Approximate values from a learned model for materials that may not exist (not calculations):

| compound | theory | remark | result |
|---|---|---|---|
| cubic CsAu (110)/cubic CsPbCl$_{3}$ (110) heterointerface | ML-r2SCAN+rVV10 with HSE06 band edges | - | ΔE$_{v}$ (CsAu relative to CsPbCl$_{3}$) 0.76 eV |
| P63cm GdInO3(10-10) on P4mm BaTiO3(110) | ML-r2SCAN+rVV10 with HSE06 band edges | 4f levels left out | ΔE$_{v}$ (GdInO$_{3}$ relative to BaTiO$_{3}$) -0.11 eV |
| orthorhombic CaTiO$_{3}$ (010)/cubic ZnTe (110) heterointerface | ML-r2SCAN+rVV10 with HSE06 band edges | - | ΔE$_{v}$ (CaTiO$_{3}$ relative to ZnTe) -2.73 eV |
| Fd-3m Ge(100) on C2/m Ga2O3(100) | ML-r2SCAN+rVV10 with HSE06 band edges | - | ΔE$_{v}$ (Ge relative to Ga$_{2}$O$_{3}$) 3.80 eV |
| cubic MgRh$_{2}$O$_{4}$ (100)/hexagonal LaBr$_{3}$ (10$\bar{1}$1) heterointerface | ML-r2SCAN+rVV10 with HSE06 band edges | - | ΔE$_{v}$ (MgRh$_{2}$O$_{4}$ relative to LaBr$_{3}$) 0.78 eV |
| trigonal MgAl$_{2}$C$_{2}$ (0001)/orthorhombic Si$_{2}$CN$_{4}$ (100) heterointerface | ML-r2SCAN+rVV10 with HSE06 band edges | - | ΔE$_{v}$ (MgAl$_{2}$C$_{2}$ relative to Si$_{2}$CN$_{4}$) 2.02 eV |
| TiO$_{2}$ (101) (I4$_{1}$/amd)/hexagonal Ba$_{4}$Ta$_{2}$O$_{9}$ (10$\bar{1}$2) heterointerface | ML-r2SCAN+rVV10 with HSE06 band edges | - | ΔE$_{v}$ (TiO$_{2}$ relative to Ba$_{4}$Ta$_{2}$O$_{9}$) -0.80 eV |
| cubic LiBr (100)/cubic Mg$_{2}$Si (110) heterointerface, lattice match 2 | ML-r2SCAN+rVV10 with HSE06 band edges | - | ΔE$_{v}$ (LiBr relative to Mg$_{2}$Si) -3.84 eV |
| rhombohedral CaSnF$_{6}$ (01$\bar{1}$2)/monoclinic SrSiO$_{3}$ (10$\bar{1}$) heterointerface | ML-r2SCAN+rVV10 with HSE06 band edges | - | ΔE$_{v}$ (CaSnF$_{6}$ relative to SrSiO$_{3}$) -2.97 eV |
| cubic Pr$_{2}$O$_{3}$ (110)/cubic AlP (110) heterointerface | ML-r2SCAN+rVV10 with HSE06 band edges | 4f levels left out | ΔE$_{v}$ (Pr$_{2}$O$_{3}$ relative to AlP) -2.37 eV |
| tetragonal GeO$_{2}$ (100)/rhombohedral CdCl$_{2}$ (0001) heterointerface | ML-r2SCAN+rVV10 with HSE06 band edges | - | ΔE$_{v}$ (GeO$_{2}$ relative to CdCl$_{2}$) -0.79 eV |
| cubic Na$_{2}$Te (111)/monoclinic SrSiO$_{3}$ (100) heterointerface, lattice match 3 | ML-r2SCAN+rVV10 with HSE06 band edges | - | ΔE$_{v}$ (Na$_{2}$Te relative to SrSiO$_{3}$) 2.91 eV |
| orthorhombic PrScO$_{3}$ (100)/cubic CdTe (100) heterointerface | ML-r2SCAN+rVV10 with HSE06 band edges | 4f levels left out | ΔE$_{v}$ (PrScO$_{3}$ relative to CdTe) -2.43 eV |
| cubic BaSnO$_{3}$ (100)/tetragonal BAsO$_{4}$ (100) heterointerface | ML-r2SCAN+rVV10 with HSE06 band edges | - | ΔE$_{v}$ (BaSnO$_{3}$ relative to BAsO$_{4}$) 4.25 eV |
| Cmc21 SrBi2Ta2O9(100) on I4/mmm BaO2(001) | ML-r2SCAN+rVV10 with HSE06 band edges | - | ΔE$_{v}$ (SrBi$_{2}$Ta$_{2}$O$_{9}$ relative to BaO$_{2}$) -1.30 eV |
| cubic BaF$_{2}$ (110)/hexagonal SrIn$_{2}$P$_{2}$ (0001) heterointerface | ML-r2SCAN+rVV10 with HSE06 band edges | - | ΔE$_{v}$ (BaF$_{2}$ relative to SrIn$_{2}$P$_{2}$) -5.58 eV |
| hexagonal GaN (11$\bar{2}$0)/cubic Cu$_{3}$NbS$_{4}$ (110) heterointerface, lattice match 2 | ML-r2SCAN+rVV10 with HSE06 band edges | - | ΔE$_{v}$ (GaN relative to Cu$_{3}$NbS$_{4}$) -0.62 eV |
| monoclinic ZnWO$_{4}$ (110)/SrCdF$_{4}$ (010) (Cmc2$_{1}$) heterointerface | ML-r2SCAN+rVV10 with HSE06 band edges | - | ΔE$_{v}$ (ZnWO$_{4}$ relative to SrCdF$_{4}$) 1.44 eV |
| hexagonal WS$_{2}$ (0001)/orthorhombic CuSbS$_{2}$ (001) heterointerface | ML-r2SCAN+rVV10 with HSE06 band edges | - | ΔE$_{v}$ (WS$_{2}$ relative to CuSbS$_{2}$) 0.22 eV |
| Pm-3m RbAu(110) on I41/amd ScVO4(101) | ML-r2SCAN+rVV10 with HSE06 band edges | - | ΔE$_{v}$ (RbAu relative to ScVO$_{4}$) 3.66 eV |
| cubic MgO (100)/rhombohedral CaSnO$_{3}$ (10$\bar{1}$4) heterointerface, lattice match 2 | ML-r2SCAN+rVV10 with HSE06 band edges | - | ΔE$_{v}$ (MgO relative to CaSnO$_{3}$) 0.74 eV |
| rhombohedral LaAlO$_{3}$ (0001)/trigonal PbSb$_{2}$O$_{6}$ (11$\bar{2}$0) heterointerface | ML-r2SCAN+rVV10 with HSE06 band edges | - | ΔE$_{v}$ (LaAlO$_{3}$ relative to PbSb$_{2}$O$_{6}$) -0.71 eV |
| rhombohedral Sb$_{2}$Te$_{2}$Se (0001)/orthorhombic TlAgTe (001) heterointerface | ML-r2SCAN+rVV10 with HSE06 band edges | - | ΔE$_{v}$ (Sb$_{2}$Te$_{2}$Se relative to TlAgTe) -0.13 eV |
| Fm-3m CsF(100) on Pnma BaCO3(100) | ML-r2SCAN+rVV10 with HSE06 band edges | - | ΔE$_{v}$ (CsF relative to BaCO$_{3}$) -1.32 eV |